Surrogate-model predictions

{"compound": "Pm-3m HoHg(111) on R-3m Al4C3(0001)", "method": "ML-r²SCAN+rVV10", "remark": "this method failed a lab check: work of separation", "work of separation [J m-2]": 1.61}
{"compound": "KSnAs (101̄0) [P6₃mc] grown on CaMg₂As₂ (101̄1) [P3̄m1]", "method": "ML-r²SCAN+rVV10", "work of separation [J m-2]": 0.73}
{"compound": "TiTc (110) [Pm3̄m] grown on RbLaS₂ (0001) [R3̄m]", "method": "ML-r²SCAN+rVV10", "remark": "this method failed a lab check: work of separation", "work of separation [J m-2]": 0.3}
{"compound": "ScB₂ (101̄1) [P6/mmm] grown on Ga₂AsP (112) [P4̄m2] [zincblende (110)]", "method": "ML-r²SCAN+rVV10", "remark": "this method failed a lab check: work of separation", "work of separation [J m-2]": 1.69}
{"compound": "P-31m BaSb2O6(11-20) on Cmc21 Al4CO4(010)", "method": "ML-r²SCAN+rVV10", "work of separation [J m-2]": 1.65}
{"compound": "GaF₃ (011̄2) [R3̄c] grown on Ba₂OTe (001) [P4/nmm]", "method": "ML-r²SCAN+rVV10", "work of separation [J m-2]": 0.52}
{"compound": "PdSb₂ (110) [Pa3̄] grown on TiO₂ (110) [P4₂/mnm]", "method": "ML-r²SCAN+rVV10", "remark": "this method failed a lab check: work of separation", "work of separation [J m-2]": 0.64}
{"compound": "Pd (110) [Fm3̄m] grown on Pd₂B (110) [Pnnm]", "method": "ML-r²SCAN+rVV10", "work of separation [J m-2]": 3.28}
{"compound": "Si (110) [Fd3̄m] grown on NaCl (110) [Fm3̄m]", "method": "ML-r²SCAN+rVV10", "work of separation [J m-2]": 0.62}
{"compound": "HfTe₅ (021) [Cmcm] grown on Fe (110) [Im3̄m]", "method": "ML-r²SCAN+rVV10", "work of separation [J m-2]": 1.81}
{"compound": "NaScO₂ (101̄4) [R3̄m] grown on Si (110) [Fd3̄m]", "method": "ML-r²SCAN+rVV10", "work of separation [J m-2]": 0.91}
{"compound": "TaRu (101) [P4/mmm] grown on CrSi₂ (101̄0) [P6₂22]", "method": "ML-r²SCAN+rVV10", "remark": "this method failed a lab check: work of separation", "work of separation [J m-2]": 4.69}